Estimates for ideal, clean interfaces

With ML-estimated r2SCAN+rVV10, we obtain for Cu(111) (Fm-3m)/Ca2AsI(10-14) (R-3m) (remark: this method failed a lab check: work of separation) an interfacial work of separation of 1.18 J/m².
Calculations on LaNi2(111) (Fd-3m)/HfSe3(001) (P21/m) with ML-estimated r2SCAN+rVV10 (remark: this method failed a lab check: work of separation) yield an interfacial work of separation of 1.67 J/m².
With ML-estimated r2SCAN+rVV10, we obtain for Im-3m Fe(110) on Pm-3n V3Ge(111) an interfacial work of separation of 4.41 J/m².
With ML-estimated r2SCAN+rVV10, we obtain for Cmce Ga(001) on P4/mmm NbRu(111) an interfacial work of separation of 3.88 J/m².
Calculations on the interface between TiN(001) and LaGaO3(120) with ML-estimated r2SCAN+rVV10 (remark: this method failed a lab check: a work of adhesion's change between two substrates) yield an interfacial work of separation of 1.18 J/m².
Calculations on 4H SiC(10-10)/AgCu2PS4(110) (Pmn21) with ML-estimated r2SCAN+rVV10 yield an interfacial work of separation of 1.85 J/m².
With ML-estimated r2SCAN+rVV10, we obtain for P6/mmm YB2(11-20) on P42/n Zr3Ge(100) an interfacial work of separation of 3.3 J/m².
With ML-estimated r2SCAN+rVV10, we obtain for Mo5Ge3(110) (I4/mcm)/Ta2N(11-2-1) (P-31m) an interfacial work of separation of 3.83 J/m².